Within ML-r2SCAN, without spin-orbit coupling, over all directions, Cd$_{16}$RuSi$_{15}$N$_{32}$ (P1, #1) is found to have an electron effective mass m* of 0.5 m_e.

SrMnP$_2$O$_7$ (P2$_1$, #4) was studied in ML-r2SCAN+U and PBEsol+U, where its electronic dielectric constant equals 2.8.

Within ML-r2SCAN, Y$_4$Nb$_3$Al$_9$Fe$_4$ (Cmcm, #63) is found to have a bulk modulus B of 104 GPa.

Within an ML model of the study of a defect (r2SCAN, against HSE06's band edges), Ge on Ga's site in Ga7BN8 (Cm) (remark: further charges may be stable) is found to have a mid-gap defect formation energy in the most favourable chemical-potential limit of -0.1 eV.